ML-DFT-PBEsol predicts that a (100)-oriented surface of Pt4Ge2SnB (P21) has an E_surf of 0.90 J m-2.